Estimated by a model fitted to DFT

## ScB₂(0001)/Nb(100) interface
ML-estimated r2SCAN+rVV10 results
work of interfacial separation: 6.5 J/m2